Estimates from a network trained on simulations for known or invented materials.

compound & symmetry & method & orientation-averaged linear expansion coefficient α(300 K) [ppm/K] \\
\hline
La₆Mn₃AsPd₃O₁₈ & P3̄m1 & ML-r2SCAN+U & 10.5 \\